formula, symmetry, system, functional, remark, result
K2Ca2BiSb(110), P4mm, -, ML-r2SCAN+rVV10, -, γ_surf 0.5 J m-2
Na2HfTeO6, P-31c, -, ML-r2SCAN, -, conduction-band effective mass 0.6 m_e
"Fm-3m Na2O(110) on Cmc21 SrEr2Ta2O9(100), fit 2", -, -, ML-r2SCAN+rVV10 with HSE06 band edges, 4f levels left out, E_v(Na2O) - E_v(SrEr2Ta2O9) 0.5 eV
Y20CrSi9S46, P-3, -, ML-r2SCAN, -, estimated band gap 0.7 eV
Sc5Al4Te, I4/m, -, ML-r2SCAN, -, formation energy from the elements -0.6 eV per atom
Sm2CuInSe5, Cmc2_1, In-on-Sm antisite defect, ML-r2SCAN+rVV10 with HSE06 band edges, further charges may be stable; 4f levels left out, E(0/−) - E_VBM 1.1 eV
Ag12Te2SeO15, I4/m, -, ML-r2SCAN, -, plasma frequency ω_p 0.8 eV
amorphous Mg42Si40Co18 oxide, -, -, ML-r2SCAN, a learned potential made the glass, estimated E_gap (incl. tail states) 3.4 eV
Sc6SnO4, C2/m, -, "ML-r2SCAN, quasi-harmonic to first order", -, α_V/3 at 300 K (r2SCAN) 10 10⁻⁶/K
CuRe3Mo12Ir12Rh36, P-6m2, -, ML-r2SCAN, -, formation energy from the elements -0.2 eV per atom
V10Co5Si4Sb12Ir8, Pm-3m, -, ML-r2SCAN, -, plasma frequency ω_p 1.7 eV
"SiO2/HfO2 (amorphous, oxide dipole layer with B/Tm = 75/25)", -, -, ML-r2SCAN, a learned potential made the glass; this method failed a lab check; the HfO2 is largely crystalline, V_t shift -0.19 V
Td-WTe2/single-layer GeS contact, -, -, ML-r2SCAN+rVV10 with HSE06 band edges, this method failed a lab check, Schottky barrier height for electrons 1.6 eV
Rb2Ge2S5, P-3m1, "neutral Ge vacancy, Ge-rich regime", ML-r2SCAN, -, energy of formation 2.1 eV
SnAu2Si(103), I-42d, -, ML-r2SCAN, -, γ_surf 0.6 J m-2
Sb3BiO7, P-1, -, ML-r2SCAN, -, static relative permittivity 28